MoOH₄ (P2₁/c) was studied in ML-r²SCAN+rVV10 and r²SCAN, where its IR intensity of the most intense mode equals 1440 km/mol. Within ML-r²SCAN, AgCdPS₄ (Pna2₁) is found to have an IR intensity of the most intense mode of 431 km/mol. Within ML-r²SCAN+rVV10 and HSE06, C₈H₁₀BaN₄O₆S₂ (P3m1) is found to have an IR intensity of the most intense mode of 6899 km/mol. Within ML-r²SCAN, Ca₂Zn₂Ga₂As (P2₁) is found to have an IR intensity of the most intense mode of 360 km/mol.